Estimates, from a fitted model

Columns: ML-estimated bandgap [eV]; ML-estimated melting point [K]; ML-estimated heat of formation [eV/atom]; ML-estimated Debye temperature [K]
CuIn₀.₉Al₀.₁S₂ (copper indium aluminum sulfide), 1.6 1337 -0.65 281
Ca(VF₆)F, 3.9 684 -3.2 311
Rb₃SbSe₄, 2.1 886 -1.0 128
Rb2AgBr2I, 3.3 730 -1.4 123
SrLi₄(BiO₃)₂, 3.3 1198 -2.0 301
Te₀.₉₉₅Pd₀.₀₀₅ (#154), 0.39 697 -0.02 150
Gd₀.₇Pr₀.₃Ga₃S₆ (gadolinium praseodymium gallium sulfide), 2.8 1363 -1.3 289
CaGaInSe₄ (calcium gallium indium selenide), 2.5 1203 -1.1 209